Predictions of a model fitted to DFT for materials that may not exist (not simulated directly)

[ML-HSE06 with spin–orbit coupling] InP/Ga0.6875In0.3125As heterostructure, coherently strained to (110)-oriented GaSb (remark: this method failed a lab check): electron barrier from the first layer into the second = -0.40 eV